Learned estimates of DFT results for known or invented materials.

Formula & Symmetry & Theory & Result \\
\hline
YTc3Si & P4/nmm & ML-DFT-r2SCAN & magnetization M 0.000 μB per atom \\
Sc2MgGeO6 & R-3 & ML-DFT-r2SCAN & phonon contribution to the Helmholtz free energy (T = 1000 K) -174 meV/atom \\
Ca3Au2Ge4 & C2/m & ML-DFT-r2SCAN & atomisation energy per atom 3.87 eV atom⁻¹ \\
triclinic C$_8$H$_8$Cl$_2$CoN$_2$S$_2$ & P1 & ML-r2SCAN+rVV10 & A^U 3.0 \\
ScFe10CuGe3 & Cm & ML-DFT-r2SCAN & spin polarization of the current 65 % \\
triclinic C$_{28}$H$_{18}$Ni$_4$O$_4$S$_4$ & P$\bar{1}$ & ML-r2SCAN+rVV10 shifted to the HSE06 gap & estimated optical absorption onset relative to E$_g$ 0.069 eV \\
CaCeCo2 & I4/mcm & ML-DFT-r2SCAN & ρ × λ (worst axis) 69 ×10⁻¹⁶ Ω m² \\
tetragonal MgZn$_6$InCu$_6$Sn & P$\bar{4}$ & ML-DFT-r2SCAN & transverse contraction ratio 0.339 \\